A fitted model's guesses for real and hypothetical materials (not simulated directly).

When monoclinic Bi$_{2}$GeS$_{5}$ in P2$_{1}$ is calculated with ML-r²SCAN+rVV10, the heat of formation is -0.4 eV/atom. When hexagonal BeScGe in P$\bar{6}$m2 is calculated with ML-DFT-PBEsol, the heat of formation is -0.6 eV/atom.